Approximate values from a learned model for real and hypothetical materials

KZr2SbSe6 (P-31m), (0001) facet by ML-r2SCAN meta-GGA -> surface energy γ 0.15 J m⁻²
fcc Pb(110) on a TiSi2-type RuAl2(001) substrate by ML-r²SCAN+rVV10 with HSE06 band edges (remark: this method failed a lab check) -> Schottky barrier height for electrons 0.80 eV
AgSO3F (P21), interstitial F, in the growth that favours it most by ML-r²SCAN with HSE06 band edges (remark: further charges may be stable) -> formation energy (E_F = E_g/2) 0.17 eV
a-Si-Ta-O-N (cation ratio Si:Ta = 85:15, N/(N+O) = 0.12) by ML-r2SCAN meta-GGA (remark: a learned potential made the glass) -> estimated E_g including tail states 2.90 eV
a-TeNbGeTiOx (Te:Nb:Ge:Ti = 67:20:10:3) by ML-r²SCAN+rVV10 (remark: a learned potential made the glass) -> gravimetric density 5.21 g/cm3
Li2Mg3N4 (P3m1) by ML-r2SCAN meta-GGA -> modulus of elasticity in shear 55 GPa
K2TeBr6 (P4/mnc) by ML-r²SCAN+rVV10 -> hole eff. mass 1.84 m0
Cu2In2Te3S (C2), Mg on Cu's site, in the growth that favours it most by ML-r²SCAN+rVV10 with HSE06 band edges (remark: further charges may be stable) -> formation energy (E_F = E_g/2) 0.85 eV
Y5Ga4 (C2/m), (001) surface by ML-r2SCAN meta-GGA -> surface energy γ 1.10 J m⁻²
Tl2TeO6 (Pbcn), (110) surface by ML-r²SCAN+rVV10 -> surface energy γ 1.10 J m⁻²
a-TaWZrSiOx (Ta:W:Zr:Si = 70:22:5:3) by ML-r²SCAN with HSE06's shift (remark: a learned potential made the glass; this method failed a lab check) -> estimated Tauc-plot optical bandgap 4.27 eV
InAs covered by a-Zr0.6Si0.4O1.71N0.19 by ML-r²SCAN with hybrid band edges (remark: a learned potential made the glass; this method failed a lab check) -> conduction band offset (CBO, Zr0.6Si0.4O1.71N0.19 relative to InAs) 3.27 eV
ZnSiN2 (Pna21), native nitrogen interstitial, under the most favorable growth conditions for the defect by ML-r²SCAN with HSE06 band edges (remark: further charges may be stable) -> formation energy (E_F = E_g/2) 6.20 eV
EuCdBr2 (R-3m) by ML-r²SCAN+rVV10 -> estimated bandgap energy 0.16 eV
InScTe2 (C2/m) by ML-r²SCAN+rVV10 -> E_form -0.97 eV per atom
Hf11OsO24 (Pmmm) by ML-HSEsol -> estimated bandgap energy 2.38 eV